# Estimates from a network trained on simulations for materials that may not exist (not first-principles results)

We ran ML-DFT (r2SCAN) on PdLi2Rh3 in P4/mmm and found that its interband ε2 (1 eV) is 52.
When the Mo-Pd-Ti compound MoPdTi in P4/nmm is calculated with ML-DFT (r2SCAN), the interband ε2 (1 eV) is 32.
We ran ML-DFT (r2SCAN) on Hf2SiN in P63/mmc and found that its interband ε2 (1 eV) is 27.
When the La-Ir-Pt compound La8IrPt2 in C2/m is calculated with ML-DFT (r2SCAN), the interband ε2 (1 eV) is 41.
We ran ML-DFT (r2SCAN) on the Sr-Mn-Ga-Al compound Sr2Mn4Ga3Al in P-4m2 and found that its interband ε2 (1 eV) is 26.
We ran ML-DFT (r2SCAN) on Co3AuSi6 in R-3m and found that its interband ε2 (1 eV) is 18.
When the praseodymium nickel silicide PrNiSi in Cc is calculated with ML-DFT (r2SCAN), the interband ε2 (1 eV) is 31.
We ran ML-DFT (r2SCAN) on the magnesium copper aluminum silicide MgCu2Al4Si in Pmm2 and found that its interband ε2 (1 eV) is 41.
When Sr2MnAgN in P4/mmm is calculated with ML-DFT (r2SCAN), the interband ε2 (1 eV) is 13.
When the La-Cu-Ni-Rh compound La6Cu2NiRh9 in Fm-3m is calculated with ML-DFT (r2SCAN), the interband ε2 (1 eV) is 41.
When La2Pd3Ga6 in P-62m is calculated with ML-DFT (r2SCAN), the interband ε2 (1 eV) is 47.
We ran ML-DFT (r2SCAN) on the scandium vanadium carbide Sc2VC2 in C2/c and found that its interband ε2 (1 eV) is 21.